# Properties predicted by machine learning (not calculations)

With ML-r2SCAN meta-GGA, we obtain for AmScRh2S2 (space group P1) a binding energy of the hole polaron of 22.7 meV.

Calculations on CaAl4Ag2GeSe8S2 (space group C2/c) with ML-r2SCAN meta-GGA yield a binding energy of the hole polaron of 51 meV.